{"compound": "RhTeCl bilayer", "method": "ML-r2SCAN+rVV10", "remark": "this method failed a lab check", "work of separation [J/m²]": 0.29}
{"compound": "intermetallic CdSn2", "space_group": "#96", "system": "Cd diffusion via vacancies, ion charge: 2, path: the easiest", "method": "ML-HSE06 on a learned potential's paths", "migration barrier [eV]": 0.5}